Calculated results with some random noise added

monoclinic HfO₂, Lu incorporated on the Hf sublattice adjacent to F incorporated on the O sublattice (Lu_Hf–F_O) by approximate DFT-HSE06 → E_bind (positive if bound) for F_O× + Lu_Hf′ ⇌ (F_O–Lu_Hf)′ 0.37 eV